At the ML-r2SCAN+rVV10 level, Ca2DyITe3 [P4/nmm, No. 129] shows a conduction-band effective mass of 0.4 m0.

According to ML-r2SCAN+rVV10, a film of orthorhombic LaAsTe(100) on cubic CaO(100) (remark: this method failed a lab check) has a work per unit area to separate the interface into two free surfaces of 0.6 J/m^2.

According to ML-DFT-r2SCAN, Ca2CuPd3Si4 [P-4m2, No. 115] has an ω_p of 5.3 eV.

According to ML-DFT-r2SCAN, Al12PdRhSi4Sr4Zn4 [P-4m2, No. 115] has a shear modulus μ of 45 GPa.